A fitted model's guesses (not simulated directly).

ML-r2SCAN meta-GGA run on ThAlIn3C3 (Pnnm), (011) surface finished: surface energy = 0.92 J/m²
ML-r2SCAN meta-GGA run on O₂₃Pb₈SeTi₃ (I4/m) (remark: without LO-TO splitting) finished: highest zone-center phonon = 765 cm⁻¹
ML-r2SCAN meta-GGA run on glassy Sc₁₉.₁Ga₁₈.₇Al₂.₈O₅₅.₇N₃.₆ (remark: a learned potential made the glass) finished: formation energy = -2.80 eV/atom
ML-r2SCAN meta-GGA run on AcCdCu₂ (P6₃/mmc) finished: estimated band gap = 0.00 eV
ML-r2SCAN+rVV10 with HSE06 band edges run on hcp osmium (10-11)/rhombohedral barium hexafluoronickelate(IV) (10-10) (remark: this method failed a lab check) finished: electron barrier = 0.49 eV
ML-HSE06 hybrid DFT run on Er₂O₂Se (Immm) (remark: 4f levels left out) finished: estimated band gap = 3.59 eV
an ML model of the study of a defect (r2SCAN, against HSE06's band edges, with one trapped carrier's self-interaction removed) run on cubic perovskite strontium metasilicate, substitutional boron impurity at the silicon site (remark: further charges may be stable) finished: defect's formation energy in mid-gap, under the growth that favours it = 1.27 eV
ML-r2SCAN meta-GGA run on SrAg9Sn2 (R-3m) finished: plasma frequency = 4.40 eV
ML-r2SCAN+rVV10 run on glassy Si-Al-Ca-O (cation ratio Si:Al:Ca = 59:23:18) (remark: a learned potential made the glass) finished: formation energy = -3.11 eV/atom
ML-r2SCAN with HSE06 band edges run on V₂Ga₅/gallium arsenide (100) (remark: this method failed a lab check) finished: electron barrier = 0.64 eV
ML-r2SCAN meta-GGA run on melt-quenched amorphous tungsten-calcium (74 at.% W and 26 at.% Ca) (remark: a learned potential made the glass) finished: formation energy = 0.57 eV/atom
ML-r2SCAN+rVV10 run on Re(0001) on CaMoO4(112) (scheelite structure) (remark: this method failed a lab check) finished: work of separation = 1.11 J/m²
ML-r2SCAN meta-GGA run on CaGa₅Pd₄PtRh₂ (100) surface (P4/mmm) finished: surface energy = 1.30 J/m²
ML-r2SCAN with HSE06 band edges run on C₁₀H₇N₃S₂ (P2₁/m), substitutional oxygen impurity at the hydrogen site, at the allowed chemical potentials that minimize its formation energy (remark: further charges may be stable) finished: formation energy with Fermi level in mid gap = 1.45 eV
ML-r2SCAN+rVV10 with HSE06 band edges run on trigonal BaMg₂P₂ (0001)/trigonal Mg₃Nb₆O₁₁ (10-10) junction finished: valence offset (film less substrate) = -0.56 eV
ML-r2SCAN+rVV10 run on hexagonal BaAg₅ (11-21) on C49 zirconium disilicide (001), lattice match 4 (remark: this method failed a lab check) finished: work of separation = 1.78 J/m²
ML-r2SCAN with HSE06's shift run on glassy La/Ca-doped SiO₂ (15 cation % La and 5 cation % Ca) (remark: a learned potential made the glass; this method failed a lab check) finished: estimated Tauc gap = 6.62 eV
ML-r2SCAN+rVV10 with HSE06 band edges run on bismuth oxyiodide monolayer supported on palladium ditelluride (remark: this method failed a lab check) finished: electron barrier = -0.06 eV
ML-r2SCAN+rVV10 run on amorphous Te75Si25 oxide (remark: a learned potential made the glass) finished: density = 4.91 g/cm³
ML-r2SCAN+rVV10 run on glassy cobalt-silicon (27 at.% Co and 73 at.% Si, mass density 2.153 g cm⁻³) (remark: a learned potential made the glass) finished: formation energy = 0.09 eV/atom
ML-r2SCAN+U+rVV10 run on ScMoTeO6 (P21212), neutral Sc vacancy, Sc-rich finished: formation energy = 10.46 eV
ML-HSE06 hybrid DFT run on Cs2KCdF6 (P21) finished: estimated band gap = 0.85 eV
ML-DFT (PBEsol) run on CO₄Sr₂ (100) surface (Fmm2) finished: ionization energy = 4.74 eV
ML-r2SCAN with HSE06 band edges run on barium antimonate (P-31m), interstitial hydrogen atom, at the allowed chemical potentials that minimize its formation energy (remark: further charges may be stable) finished: formation energy with Fermi level in mid gap = -0.06 eV